Surrogate-model predictions

crystal; functional; remark; work of separation W_sep [J/m^2]
R-3m RbHoSe2(10-14) on F-43m InP(110); surrogate r2SCAN+rVV10; -; 0.6
film of Pt (001) on Mo₂C (101); surrogate r2SCAN+rVV10; this method has passed no lab check, and failed one on pairs that react; 4.6
film of orthorhombic Ag₂O₃ (010) on tetragonal Ca₂ZnN₂ (001); surrogate r2SCAN+rVV10; -; 4.1
film of rhombohedral NaRhO₂ (0001) on orthorhombic Na₂PtO₂ (011); surrogate r2SCAN+rVV10; -; 1.5
film of hexagonal MoN (10-10) on cubic BaSnO₃ (100); surrogate r2SCAN+rVV10; this method failed a lab check: work of separation; 2.3
film of β-K₂SO₄ (100) on trigonal Pr₂O₃ (0001); surrogate r2SCAN+rVV10; -; 0.5
film of cubic TiN (100) on tetragonal VNi₃ (001); surrogate r2SCAN+rVV10; -; 3.2
film of Mg (0001) on B-terminated AlB₂ (0001); surrogate r2SCAN+rVV10; this method has passed no lab check, and failed one on pairs that react; 2.9
film of trigonal Ta₂C (10-10) on cubic MgAg (100); surrogate r2SCAN+rVV10; -; 3.1
film of hexagonal YGa₂ (10-11) on fcc Ag (111); surrogate r2SCAN+rVV10; -; 1.9
film of TiAl (101) on Mo-terminated Mo₃Si (001); surrogate r2SCAN+rVV10; this method has passed no lab check, and failed one on pairs that react; 3.6
film of hexagonal NbAu₂ (10-10) on CsCl-type NdCd (100); surrogate r2SCAN+rVV10; -; 3.6
Fd-3m LaRh2(111) on Fm-3m Au(100); surrogate r2SCAN+rVV10; -; 2.9
Pm-3m Ba3SnO(111) on I41/a CaMoO4(112); surrogate r2SCAN+rVV10; this method failed a lab check: work of separation; 1.1
film of tetragonal Hf₃Ge₂ (100) on orthorhombic Ta₃N₅ (001); surrogate r2SCAN+rVV10; this method failed a lab check: work of separation; 3.2
film of tetragonal ZnGeAs₂ (110) on spinel Co₃O₄ (110); surrogate r2SCAN+rVV10; -; 1.7